non-crystalline Co65B25Ta10; ML-DFT-r2SCAN (remark: a learned potential made the glass); formation energy -0.05 eV/atom